Y₂Sc₈FeTe [R3m] by ML-r2SCAN -> Im ε_inter at ħω = 5 eV 5.60
Ba₂ZrO₄ (001) [I4/mmm] covered by PbClF (001) [P4/nmm], lattice match 2 by ML-r2SCAN+rVV10 with HSE06 band edges -> Ec(PbClF) - Ec(Ba₂ZrO₄) -2.98 eV
Pm-3m NdZn(110) on Pm-3m FeNi3(111) by ML-r2SCAN+rVV10 -> work function difference (NdZn minus FeNi₃) -1.61 eV
Ba2MnAlInGa2Pt [I4mm] by ML-r2SCAN -> B 47 GPa